Estimated by a model fitted to DFT

Fm-3m AgCl(100) on F-43m AlAs(100) was studied in ML-predicted r2SCAN+rVV10, where its work of separation per unit area equals 1.41 J/m^2.
Within ML-predicted r2SCAN+rVV10, tetragonal ScVO4(100) with a cubic Ca(111) overlayer (remark: this method failed a lab check: work of separation) is found to have a work of separation per unit area of 2.06 J/m^2.